Compound, Functional, Remark, Threshold-voltage change (ΔV_TH) [V]
amorphous SiO2/HfO2 with an oxide layer of 75% Sn and 25% Be, ML-DFT (r2SCAN), a learned potential made the glass; this method failed a lab check; the HfO2 is largely crystalline, 0.003
stack with a mixed oxide of tin (75%) and thorium (25%) between amorphous SiO2 and amorphous HfO2, ML-DFT (r2SCAN), a learned potential made the glass; this method failed a lab check; the HfO2 is largely crystalline, -0.100
a-SiO2/RaO_x/a-HfO2, ML-DFT (r2SCAN), a learned potential made the glass; this method failed a lab check; the HfO2 is largely crystalline, -1.120
stack with a mixed oxide of promethium (75%) and magnesium (25%) between amorphous SiO2 and amorphous HfO2, ML-DFT (r2SCAN), a learned potential made the glass; this method failed a lab check; the HfO2 is largely crystalline, -0.521
amorphous SiO2/HfO2 with an oxide layer of 75% Li and 25% Po, ML-DFT (r2SCAN), a learned potential made the glass; this method failed a lab check; the HfO2 is largely crystalline, -1.076
amorphous SiO2/HfO2 with a dipole layer of Ag oxide (10.9×10¹⁴ cations/cm²), ML-DFT (r2SCAN), a learned potential made the glass; this method failed a lab check; the HfO2 is largely crystalline, -0.945
stack with a mixed oxide of boron (50%) and europium (50%) between amorphous SiO2 and amorphous HfO2, ML-DFT (r2SCAN), a learned potential made the glass; this method failed a lab check; the HfO2 is largely crystalline, -0.340
stack with a mixed oxide of sodium (75%) and titanium (25%) between amorphous SiO2 and amorphous HfO2, ML-DFT (r2SCAN), a learned potential made the glass; this method failed a lab check; the HfO2 is largely crystalline, -1.326